Approximate values from a learned model for possibly hypothetical materials:

When the (2 1 0) NbMn₃ surface (space group Pm-3m, #221) is calculated with ML-r²SCAN, the surface energy is 2.07 J/m².

We ran ML-HSE06 on amorphous GaGeAsS (atomic ratio Ga:Ge:As:S = 7:8:33:52) (remark: a learned potential made the glass) and found that its estimated gap without tail states is 2.39 eV.

When Pd2F5 (space group P-1) is calculated with ML-r²SCAN (remark: without LO-TO splitting), the highest zone-center phonon is 538 cm⁻¹.

When interstitial H in BaCaSi (space group Pnma) is calculated with an ML model of the study of a defect (r²SCAN, against HSE06's band edges) (remark: further charges may be stable), the defect's formation energy in mid-gap, under the growth that favours it is 0.41 eV.

When the InAs₁₋ₓPₓ (x = 0.875)/In₀.₄₃₇₅Al₀.₁₈₇₅Ga₀.₃₇₅As heterojunction, coherently strained to (001)-oriented InP is calculated with ML-HSE06 + spin-orbit coupling (remark: this method failed a lab check), the hole barrier from the first layer into the second is -0.28 eV.

When the (10-10) Ta₃SbS₈ surface (space group P6₃mc, #186) is calculated with ML-r²SCAN, the work function is 5.16 eV.

We ran ML-HSE06 on Sm2AlCrO6 (space group P21/c) (remark: 4f levels left out) and found that its estimated band gap is 4.79 eV.

We ran ML-r²SCAN+rVV10 on the PtAs₂(100)/Ca₂AsI(0001) interface (remark: this method failed a lab check) and found that its work of separation is 0.29 J/m².

When an amorphous SiO₂–HfO₂ dielectric stack incorporating a layer of Ca–Na–O with cation fractions of 50% Ca and 50% Na is calculated with ML-r²SCAN (remark: a learned potential made the glass; this method failed a lab check; the HfO2 is largely crystalline), the threshold shift is -1.264 V.

When a single magnesium impurity atom in bcc Mo is calculated with ML-r²SCAN, the heat of solution from its element is 0.80 eV.

We ran ML-r²SCAN+rVV10 on the (1 0 0) SiH₂F₂ surface (space group Fdd2, #43) and found that its surface energy is 0.11 J/m².

We ran an ML model of a dielectric-dependent hybrid + spin-orbit coupling on the β-Al₀.₅In₀.₂₅Ga₁.₂₅O₃/β-(AlₓGa₁₋ₓ)₂O₃ (x = 0.625) heterojunction, coherently strained to (010)-oriented β-Al₀.₂₅In₀.₂₅Ga₁.₅O₃ (remark: this method failed a lab check) and found that its hole barrier from the first layer into the second is 0.16 eV.

When ScCsO₂ (space group R-3m, #166) is calculated with ML-r²SCAN, the electronic permittivity is 4.23.

We ran ML-r²SCAN+rVV10 on amorphous GeSbTeSe (atomic ratio Ge:Sb:Te:Se = 23:15:27:35) (remark: a learned potential made the glass) and found that its formation energy is -0.09 eV/atom.

We ran ML-r²SCAN on the (1 0 -1) Mo₃Tl₂Sc₂Cl₆O₁₀ surface (space group P-1, #2) and found that its ionization energy is 7.58 eV.

We ran ML-r²SCAN+rVV10 with HSE06 band edges on Fm-3m MgO(100) on Fd-3m Mg2GeO4(110), fit 2 and found that its valence offset (film less substrate) is 1.43 eV.